Estimates for ideal, clean interfaces

FeSe$_{2}$(001) deposited on Bi$_{2}$O$_{2}$S(021) by ML-estimated r2SCAN+rVV10 → ideal work of separation (W$_{sep}$) 0.62 J m⁻²